Surrogate-model predictions

1. Pm-3m ScF3(110) on top of Pm-3m RbMnF3(100): ML-predicted r2SCAN+rVV10 work of separation 0.88 J m-2
2. I4/mcm V5Si3(110) on top of Fm-3m TiN(100): ML-predicted r2SCAN+rVV10 work of separation 2.69 J m-2
3. P6_3/mmc Nb2AlC(10-10) on top of Pnma Pt2Ge3(100): ML-predicted r2SCAN+rVV10 work of separation 2.51 J m-2
4. Pm-3m RuAl(100) on top of C2/c Ta6S(100): ML-predicted r2SCAN+rVV10 work of separation 5.59 J m-2
5. Fm-3m Au(100) on top of F-43m CdTe(110): ML-predicted r2SCAN+rVV10 (remark: this method failed a lab check: work of separation) work of separation 1 J m-2
6. Fm-3m Cs2ZrCl6(111) on top of P6_3mc CdSe(10-10): ML-predicted r2SCAN+rVV10 work of separation 0.22 J m-2
7. P63/mmc MoTe2(0001) on Pnma Bi2S3(100): ML-predicted r2SCAN+rVV10 work of separation 0.24 J m-2
8. C2/c Nb2O5(100) on top of Pnna SnWO4(010): ML-predicted r2SCAN+rVV10 work of separation 0.74 J m-2
9. R-3m Bi(0001) on top of Fd-3m LiGa(111): ML-predicted r2SCAN+rVV10 work of separation 0.56 J m-2
10. I-42d ZnSnP2(100) on I4/mmm Sr2ZnN2(001): ML-predicted r2SCAN+rVV10 work of separation 0.89 J m-2
11. P6/mmm LaCu2(0001) on top of P-3m1 HfS2(0001): ML-predicted r2SCAN+rVV10 (remark: this method failed a lab check: work of separation) work of separation 1.61 J m-2
12. Fm-3m ScSb(100) on top of Immm Ti3B4(001): ML-predicted r2SCAN+rVV10 work of separation 1.85 J m-2
13. Al(001) on Si-ended Ti3SiC2(0001) (312 MAX structure): ML-predicted r2SCAN+rVV10 (remark: this method has passed no lab check, and failed one on pairs that react) work of separation 2.26 J m-2
14. P2_1/m NbSe3(001) on top of I4/mcm BaTe2(112): ML-predicted r2SCAN+rVV10 (remark: this method failed a lab check: work of separation) work of separation 0.57 J m-2
15. Fm-3m SrSe(100) on top of Cmcm CaPtO3(011): ML-predicted r2SCAN+rVV10 work of separation 1.15 J m-2
16. Cmcm TaB(010) on Cmcm InI(010): ML-predicted r2SCAN+rVV10 (remark: this method failed a lab check: work of separation) work of separation 2.03 J m-2
17. Cmcm LaRh(010) on top of Fm-3m PrH2(111): ML-predicted r2SCAN+rVV10 work of separation 1.02 J m-2
18. P-3m1 PdTe2(0001) on top of P-3m1 Li2CeP2(0001): ML-predicted r2SCAN+rVV10 (remark: this method failed a lab check: work of separation) work of separation 0.66 J m-2
19. P-421c Pd4S(100) on P63/mmc V2AlC(0001): ML-predicted r2SCAN+rVV10 work of separation 5.19 J m-2
20. R-3m PdCoO2(01-12) on top of Fd-3m ZnRh2O4(110): ML-predicted r2SCAN+rVV10 (remark: this method failed a lab check: work of separation) work of separation 1.81 J m-2
21. R-3m KYS2(0001) on top of Fm-3m HgF2(111): ML-predicted r2SCAN+rVV10 work of separation 0.71 J m-2
22. P-6m2 MoC(10-11) on top of P-3m1 Ge2Sb2Te5(0001): ML-predicted r2SCAN+rVV10 (remark: this method failed a lab check: work of separation) work of separation 1.61 J m-2
23. Pnma PdSi(111) on top of P4_2/mnm SnO2(100): ML-predicted r2SCAN+rVV10 (remark: this method failed a lab check: work of separation) work of separation 1.9 J m-2
24. Pnma Ni2Ge(001) on top of Fm-3m KF(100): ML-predicted r2SCAN+rVV10 (remark: this method failed a lab check: work of separation) work of separation 0.62 J m-2